ML estimates for materials that may not exist:

Task: estimate the ML-r2SCAN+rVV10 result for P-3m1 ZrTe2(0001) deposited on I-42d CuBSe2(110) (remark: this method failed a lab check).
Answer: work of separation 0.2 J m⁻²

Task: estimate the ML-r2SCAN+rVV10 result for P-3m1 La2O3(0001) deposited on Pm-3m RbMnF3(100) (remark: this method failed a lab check).
Answer: work of separation 1.0 J m⁻²

Q: What does ML-r2SCAN+rVV10 give for P4/nmm BiOCl(001) deposited on Fm-3m LaSe(100) (remark: this method failed a lab check)?
A: The work of separation is 0.8 J m⁻².

Task: estimate the ML-r2SCAN+rVV10 result for Cmcm ScGe2(010) deposited on P4/nmm BaHfN2(001) (remark: this method failed a lab check).
Answer: work of separation 1.1 J m⁻²